# Predictions of a model fitted to DFT (not first-principles results)

* La4N2Se2S [#12]: ML-r2SCAN meta-GGA hole mass 1.03 m_e
* Rb2Ca3Bi2O9 [#155]: ML-HSE06 hybrid DFT estimated band gap 2.98 eV
* Si0.3125Ge0.6875/Ge0.875Sn0.125 interface grown on Si(001): ML-HSE06+SOC (remark: this method failed a lab check) electron barrier from the first layer into the second -0.01 eV
* lanthanum scandate/Sr0.5Pb0.5Hf0.5Ti0.5O3 interface grown on Ba0.5Pb0.5Zr0.5Sn0.5O3(001): an ML model of a dielectric-dependent hybrid+SOC (remark: this method failed a lab check) electron barrier from the first layer into the second -1.83 eV
* CoSnSb6 [#12], V(Sb) migration, path: the easiest: ML-r2SCAN+rVV10 on a learned potential's paths migration barrier 0.77 eV
* interface between platinum(001) and tungsten trioxide (001): ML-r2SCAN+rVV10 with HSE06 band edges electron barrier 0.34 eV
* Mg5CdGaAsSe3S3 [Cm]: ML-HSE06 hybrid DFT energy of formation -1.21 eV per atom
* Ba31NiO32 [Pm-3m]: ML-r2SCAN+U and HSE06 static permittivity 57.5
* Na2Mg(CO3)2 [R-3]: ML-r2SCAN meta-GGA mean lattice thermal conductivity with one isotope of each element at 300 K by the Boltzmann equation in r2SCAN 3.06 W/(m K)
* ZnS0.5Te0.5/ZnSe0.875Te0.125 interface grown on InP(110): ML-HSE06+SOC (remark: this method failed a lab check) hole barrier from the first layer into the second 0.20 eV
* Ca2SiO4 [Pbam], at 300 K: ML-r2SCAN meta-GGA isotopically pure lattice thermal conductivity 7.7 W/(m K)
* Pnnm InS(100) on Fm-3m NaBr(100): ML-r2SCAN+rVV10 (remark: this method failed a lab check) work of separation 0.17 J/m²
* ZnAs [Pbca], C on As's site, in the growth that favours it most: ML-r2SCAN with HSE06 band edges (remark: further charges may be stable) formation energy with Fermi level in mid gap 2.57 eV
* Hf2Cu7Te8IrS2 [#15]: ML-r2SCAN meta-GGA mean lattice thermal conductivity with one isotope of each element at 300 K by the Boltzmann equation in r2SCAN 1.50 W/(m K)
* ordered AlSb0.75As0.25 [#215]: ML-GW (G0W0@HSE06) estimated band gap 1.75 eV
* In2AlSb3 [#44], Sb-site C: ML-r2SCAN+rVV10 with HSE06 band edges (remark: further charges may be stable) transition level above valence band (0/-1) 0.01 eV